Calculated results with some random noise added

{"compound": "α-Al2O3", "system": "C on O's site next to Zn on Al's site", "method": "approximate HSE06", "binding energy (positive if they attract) (Fermi level at mid-gap) [eV]": -0.25}
{"compound": "monoclinic HfO2", "space_group": "P21/c", "system": "Nb on Hf's site", "method": "approximate HSE06", "ε(0/-1) referenced to the valence band edge [eV]": 4.23}